Properties predicted by machine learning for possibly hypothetical materials (not simulated directly).

Fe5Mn(PO4)6 [P1] was studied in ML-r²SCAN+U shifted to the HSE06 gap, where its refractive index n (λ → ∞) equals 1.85.
Within ML-r²SCAN+rVV10 shifted to the HSE06 gap, Cs3SbS4 [Pnma] is found to have a refractive index n (λ → ∞) of 1.98.
Ca3MgS4 [Cmmm] was studied in ML-r²SCAN+rVV10 shifted to the HSE06 gap, where its refractive index n (λ → ∞) equals 2.17.
BaAs2S4 [P21/c, no. 14] was studied in ML-r²SCAN+rVV10 shifted to the HSE06 gap, where its refractive index n (λ → ∞) equals 2.61.
Sr6MgMn6W7O33 [P-1] was studied in ML-r²SCAN+U shifted to the HSE06 gap, where its refractive index n (λ → ∞) equals 2.13.
Within ML-r²SCAN shifted to the HSE06 gap, V3Bi3Pb3NO17 [P1] is found to have a refractive index n (λ → ∞) of 2.25.
Within ML-r²SCAN shifted to the HSE06 gap, CdZrO3 [R-3c, no. 167] is found to have a refractive index n (λ → ∞) of 2.09.
Within ML-r²SCAN+rVV10 shifted to the HSE06 gap, Cs2TeBr6 [Fm-3m, no. 225] is found to have a refractive index n (λ → ∞) of 2.17.
Y6MnAu2S14 [P3, no. 143] was studied in ML-r²SCAN shifted to the HSE06 gap, where its refractive index n (λ → ∞) equals 3.10.
CsBa2NaGe2S6 [Pc] was studied in ML-r²SCAN+rVV10 shifted to the HSE06 gap, where its refractive index n (λ → ∞) equals 2.15.
Within ML-r²SCAN+rVV10 shifted to the HSE06 gap, K4Mn3SnO6 [P1, no. 1] is found to have a refractive index n (λ → ∞) of 1.96.
CsK2LaBr6 [P31, no. 144] was studied in ML-r²SCAN+rVV10 shifted to the HSE06 gap, where its refractive index n (λ → ∞) equals 1.65.
Cs3V5O14 [P31m, no. 157] was studied in ML-r²SCAN shifted to the HSE06 gap, where its refractive index n (λ → ∞) equals 2.01.
Within ML-r²SCAN+U shifted to the HSE06 gap, Tl2NiMnO6 [R3] is found to have a refractive index n (λ → ∞) of 2.67.
Within ML-r²SCAN shifted to the HSE06 gap, YCuF4 [C2, no. 5] is found to have a refractive index n (λ → ∞) of 1.580.
Within ML-r²SCAN shifted to the HSE06 gap + SOC, Rb2TlMg2F7 [C2, no. 5] is found to have a refractive index n (λ → ∞) of 1.580.
Within ML-r²SCAN+rVV10 shifted to the HSE06 gap, Cs5LaBr8 [I-4, no. 82] is found to have a refractive index n (λ → ∞) of 1.70.
Cs2CoMgF6 [P4/mmm, no. 123] was studied in ML-r²SCAN shifted to the HSE06 gap, where its refractive index n (λ → ∞) equals 1.529.
Na4V2O3(SO4)4 [P-1, no. 2] was studied in ML-r²SCAN shifted to the HSE06 gap, where its refractive index n (λ → ∞) equals 1.75.
Within ML-r²SCAN shifted to the HSE06 gap, Ba2LaPa2Fe2N7 [P2/m] is found to have a refractive index n (λ → ∞) of 3.00.
Mg2FeWO6 [P21/c, no. 14] was studied in ML-r²SCAN+U shifted to the HSE06 gap, where its refractive index n (λ → ∞) equals 2.19.
Within ML-r²SCAN+rVV10 shifted to the HSE06 gap, AgInNpSe3 [P21/m] is found to have a refractive index n (λ → ∞) of 3.16.
Within ML-r²SCAN+rVV10 shifted to the HSE06 gap, CrSbS4 [C2/m] is found to have a refractive index n (λ → ∞) of 3.01.
AgCrZrSe4 [Imma, no. 74] was studied in ML-r²SCAN shifted to the HSE06 gap, where its refractive index n (λ → ∞) equals 3.30.